These calculated values have been blurred a little, so none is exact

With approximate HSE06, we obtain for H_i–N_i in AlN a binding energy of the complex ((H_i–N_i)^{2-} from H_i^{-} + N_i^{-}, energy released on pairing) of -0.34 eV.
With approximate HSE06, we obtain for Hf_Ge–Hf_Ge in hexagonal GeO2 a (+/0) thermodynamic transition level above the valence band edge of 0.85 eV.
With approximate HSE06, we obtain for Cl_Te–Na_Cd in CdTe a binding energy of the complex (Fermi level in the middle of the gap, energy released on pairing) of 0.95 eV.
With approximate HSE06, we obtain for N on C's site next to interstitial F in 4H-SiC (P63mc) a binding energy of the complex (Fermi level at the conduction band minimum, energy released on pairing) of 0.93 eV.
With approximate HSE06, we obtain for As_N–N_i in GaN (remark: As_N–N_i(-1) is lower with its parts further apart) a binding energy of the complex ((As_N–N_i)^{-} from As_N^{0} + N_i^{-}, energy released on pairing) of -0.38 eV.
Calculations on Ca_Y–Ca_Y in C-type Y2O3 with approximate HSE06 yield a binding energy of the complex (Fermi level at the conduction band minimum, energy released on pairing) of -0.34 eV.
With approximate HSE06, we obtain for F on O's site next to a vacancy of La in hexagonal La2O3 (P-3m1) (remark: the host may rearrange around F_O–v_La(+1); the host may rearrange around F_O–v_La(0); F_O–v_La can rearrange into a lower defect) a (+/0) thermodynamic transition level above the valence band edge of 0.78 eV.
With approximate HSE06, we obtain for Si on Hf's site next to interstitial H in HfO2 (Pca21) a binding energy of the complex (neutral pair from neutral constituents, energy released on pairing) of 1.72 eV.
Calculations on the point defect O_i in InGaZnO4 (P2/m) (modeled as an ordered alloy) with approximate HSE06 yield a (0/2-) thermodynamic transition level above the valence band edge of 3.15 eV.
With approximate HSE06, we obtain for Al on Sn's site next to Zn on Sn's site in rutile SnO2 (P42/mnm) (remark: the host may rearrange around Al_Sn–Zn_Sn(0)) a binding energy of the complex (neutral pair from neutral constituents, energy released on pairing) of 1.35 eV.
Calculations on Be_B–V_B in BN (F-43m) with approximate HSE06 (remark: Be_B–v_B can rearrange into a lower defect) yield a (-/2-) thermodynamic transition level above the valence band edge of 2.03 eV.
With approximate HSE06, we obtain for C_As–Cu_Ga in GaAs (remark: C_As–Cu_Ga(0) may not be converged) a binding energy of the complex (neutral pair from neutral constituents, energy released on pairing) of -0.34 eV.
With approximate HSE06, we obtain for N on P's site next to a vacancy of In in zinc-blende InP (F-43m) (remark: N_P–v_In(+3) can rearrange into a lower defect; the host may rearrange around N_P–v_In(+3); N_P–v_In can rearrange into a lower defect; v_In(0) can rearrange into a lower defect; the host may rearrange around v_In(0); v_In can rearrange into a lower defect) a binding energy of the complex (Fermi level at the valence band maximum, energy released on pairing) of 1.99 eV.
Calculations on a vacancy of O next to a vacancy of O in Si2N2O (Cmc21) with approximate HSE06 (remark: v_O–v_O(+4) may not be converged) yield a (4+/2+) thermodynamic transition level above the valence band edge of 0.75 eV.
With approximate HSE06, we obtain for Cl on Se's site next to a vacancy of W in 2H-WSe2 (P63/mmc) (remark: Cl_Se–v_W(-3) may not be converged; at or just beyond a band edge in HSE06) a (2-/3-) thermodynamic transition level above the valence band edge of 1.59 eV.
Calculations on Se_Si–V_Si in Si with approximate HSE06 (remark: the host may rearrange around v_Si(-2)) yield a binding energy of the complex (Fermi level at the conduction band minimum, energy released on pairing) of 2.25 eV.